crystal	symmetry	case	theory	remark	result
Mn2Al5Fe(100) surface	#10	-	ML-r2SCAN+D4	-	surface energy σ 1.64 J/m2
Ba2NiH6(01-11) surface	#164	from the bulk band edges	ML-r2SCAN meta-GGA	-	VBM depth below vacuum 3.91 eV
Mg8CdCoHgTe6	#2	-	ML-r2SCAN+rVV10, quasi-harmonic to first order	-	mean linear thermal expansion coefficient at 300 K from r2SCAN 14.9 10⁻⁶/K
junction between K0.5Ag0.5NbO3 and lanthanum scandate, (001) orientation, at the in-plane lattice constant of Sr0.5Ca0.5SnO3	-	-	an ML model of a dielectric-dependent hybrid with spin–orbit coupling	this method failed a lab check	conduction band lineup (LaScO3 measured from K0.5Ag0.5NbO3) 3.15 eV
Pt2Zr3(0001) surface	#194	-	ML-DFT (PBEsol)	-	work function Φ 3.53 eV
Sc6Tl2O	#225	-	ML-r2SCAN meta-GGA	-	ΔE_f -0.93 eV per atom
Ni5Si3C	P63/mcm	(11-22) surface	ML-DFT (PBEsol)	-	work function Φ 4.93 eV
Cc Cu2SiSe3(010) on P3221 SiO2(10-10)	-	-	ML-r2SCAN+rVV10 with HSE06 band edges	-	valence band lineup (Cu2SiSe3 measured from SiO2) 4.04 eV
La2Cr2Ga2BiAsO12	#1	-	ML-HSE06 hybrid DFT	-	estimated bandgap energy 2.71 eV
Sr4Mg8Ti3P12	#43	-	ML-r2SCAN+rVV10	-	effective mass of electrons 1.79 m₀
Ca5CuSi3F	#160	-	ML-r2SCAN meta-GGA	-	rigidity modulus 30.8 GPa
a-Si–As–Te–Se (6 at.% Si, 35 at.% As, 17 at.% Te and 42 at.% Se)	-	-	ML-r2SCAN+D3	a learned potential made the glass	estimated band gap excluding tail states 1.51 eV
Sr7Sn2Te3	C2/m	-	ML-r2SCAN+rVV10	-	rigidity modulus 16.4 GPa
Hf3NbV3Fe3	#128	-	ML-r2SCAN meta-GGA	-	rigidity modulus 65 GPa
Cd2PdO3	Immm	neutral O vacancy, O-rich	ML-r2SCAN meta-GGA	-	formation energy 2.39 eV
CaHfO3/CaSn0.75Ge0.25O3 on PbSn0.5Ti0.5O3(001)	-	-	an ML model of a dielectric-dependent hybrid with spin–orbit coupling	this method failed a lab check	conduction band lineup (CaSn0.75Ge0.25O3 measured from CaHfO3) -2.49 eV
Ca3Mg2As2S2	#12	magnesium on the arsenic site, in the growth that favours it most	ML-r2SCAN+rVV10 with HSE06 band edges	further charges may be stable	formation energy with the Fermi level at midgap 2.14 eV
Cu–Y metallic glass (77 at.% Cu and 23 at.% Y)	-	-	ML-r2SCAN meta-GGA	a learned potential made the glass	formation energy -0.12 eV per atom
a-Si-La-O-N (cation ratio Si:La = 94:6, N/(N+O) = 0.38)	-	-	ML-r2SCAN meta-GGA	a learned potential made the glass	formation energy -2.16 eV per atom
rhodium vanadate(021) surface	#4	-	ML-r2SCAN+U+rVV10	-	surface energy σ 1.45 J/m2
Sn2TeSe	#6	tellurium on the tin site, in the growth that favours it most	ML-r2SCAN+rVV10 with HSE06 band edges	further charges may be stable	formation energy with the Fermi level at midgap 0.88 eV
Re4PS8Br2	#2	temperature: 300	ML-r2SCAN+rVV10	-	directionally averaged lattice thermal conductivity κ_l at 300 K for a monoisotopic composition (Peierls–Boltzmann equation, r2SCAN) 4.4 W/m-K
gallium(010)/1L WSi2N4	-	-	ML-r2SCAN+rVV10 with HSE06 band edges	this method failed a lab check	barrier height Φ_Bn 1.43 eV
junction between Al0.5Ga0.5As0.875Sb0.125 and In0.375Al0.625As0.4375P0.5625, (001) orientation, at the in-plane lattice constant of GaAs	-	-	ML-HSE06 with spin–orbit coupling	this method failed a lab check	conduction band lineup (In0.375Al0.625As0.4375P0.5625 measured from Al0.5Ga0.5As0.875Sb0.125) -0.18 eV